Approximate values: calculated results with some random noise added.

Within approximate HSE06 hybrid DFT, the Eb (> 0 is attractive) for Al_Zr⁻ + Hf_Zr⁰ ⇌ (Al_Zr-Hf_Zr)⁻ for the Al–Hf complex (AlZr–HfZr) in monoclinic ZrO2 (P21/c, No. 14) comes to 0.37 eV.
When Ga on Si's site next to Ge on Si's site in alpha-quartz SiO2 (P3221) is treated with approximate HSE06 hybrid DFT, the Eb (> 0 is attractive) for Ga_Si⁺ + Ge_Si⁰ ⇌ (Ga_Si-Ge_Si)⁺ is 0.21 eV.
If approximate r2SCAN meta-GGA is used for the vacancy–O complex (Vac_Si–O_i) in Si, the resulting Eb (> 0 is attractive) for Vac_Si⁰ + O_i⁰ ⇌ (Vac_Si-O_i)⁰ is about 1.70 eV.
Our approximate HSE06 hybrid DFT estimate of the Eb (> 0 is attractive) for O_N⁺ + O_i²⁻ ⇌ (O_N-O_i)⁻ for the O–O complex (O_N–O_i) in beta-Si3N4 (remark: the host may rearrange around O_i(-2)) is about 3.4 eV.
The short answer is that the approximate PBE0 Eb (> 0 is attractive) for Mg_Al⁻ + Vac_Al³⁻ ⇌ (Mg_Al-Vac_Al)⁴⁻ for the Mg–vacancy complex (MgAl–VAl) in θ-Al2O3 (C2/m, No. 12) (remark: Mg_Al–v_Al(-4) may not be converged; Mg_Al–v_Al can rearrange into a lower defect; v_Al(-3) may not be converged) is about -1.1 eV.
The entry for the C–P complex (CSi–PGe) in zinc-blende Si0.5Ge0.5 (an ordered alloy) (remark: C_Si–P_Ge(-1) can rearrange into a lower defect; C_Si(0) can rearrange into a lower defect) records the approximate HSE06 hybrid DFT Eb (> 0 is attractive) for n-type limit, EF = Ec as about 0.0 eV.
Using approximate HSE06 hybrid DFT, we find that the Eb (> 0 is attractive) for Al_Ga⁰ + Ca_Ga⁰ ⇌ (Al_Ga-Ca_Ga)⁰ for Al on Ga's site next to Ca on Ga's site in wurtzite GaN (P63mc) is about 0.23 eV.
In approximate HSE06 hybrid DFT, the Eb (> 0 is attractive) for Ga_In⁰ + Ti_In⁺ ⇌ (Ga_In-Ti_In)⁺ associated with the Ga–Ti complex (GaIn–TiIn) in bixbyite In2O3 (Ia-3, No. 206) is -0.06 eV.
Note that the approximate HSE06 hybrid DFT Eb (> 0 is attractive) for P_C⁺ + S_C⁺ ⇌ (P_C-S_C)²⁺ for the P–S complex (PC–SC) in 4H-SiC (P63mc, No. 186) is -0.37 eV.
For reference, the approximate HSE06 hybrid DFT Eb (> 0 is attractive) for Mg_Zn⁰ + Si_Zn²⁺ ⇌ (Mg_Zn-Si_Zn)²⁺ for Mg on Zn's site next to Si on Zn's site in wurtzite ZnO (P63mc) is -0.27 eV.
The approximate r2SCAN meta-GGA prediction for the Eb (> 0 is attractive) for Vac_Si²⁻ + Li_i⁺ ⇌ (Vac_Si-Li_i)⁻ of the vacancy–Li complex (Vac_Si–Li_i) in Si (remark: the atom fills the vacancy; the host may rearrange around v_Si(-2)) is 1.69 eV.
Modelling the N–Sr complex (NO–SrHf) in m-HfO2 with approximate PBE0, one finds that the Eb (> 0 is attractive) for N_O⁺ + Sr_Hf²⁻ ⇌ (N_O-Sr_Hf)⁻ is 1.4 eV.
With the approximate r2SCAN meta-GGA functional, the Eb (> 0 is attractive) for N_O⁻ + Ti_Hf⁰ ⇌ (N_O-Ti_Hf)⁻ for the N–Ti complex (NO–TiHf) in ordered Hf0.5Zr0.5O2 (Pc, No. 7, an ordered alloy) works out to about 0.0 eV.
The predicted Eb (> 0 is attractive) for In_Hf⁻ + Mg_Hf⁰ ⇌ (In_Hf-Mg_Hf)⁻ for the In–Mg complex (InHf–MgHf) in monoclinic HfO2 (P21/c, No. 14), using approximate HSE06 hybrid DFT, is about 0.46 eV.
If approximate r2SCAN meta-GGA is used for Si on As's site next to Zn on Ga's site in zinc-blende GaAs (F-43m), the resulting Eb (> 0 is attractive) for Si_As⁻ + Zn_Ga⁻ ⇌ (Si_As-Zn_Ga)²⁻ is -0.65 eV.
For Mg on Zr's site next to a vacancy of O in monoclinic ZrO2 (P21/c), we find the approximate r2SCAN meta-GGA Eb (> 0 is attractive) for Mg_Zr²⁻ + Vac_O⁰ ⇌ (Mg_Zr-Vac_O)²⁻ to be -0.18 eV.
Turning to the Ba–Nb complex (BaHf–NbHf) in m-HfO2, the approximate r2SCAN meta-GGA Eb (> 0 is attractive) for Ba_Hf²⁻ + Nb_Hf⁰ ⇌ (Ba_Hf-Nb_Hf)²⁻ amounts to -0.15 eV.
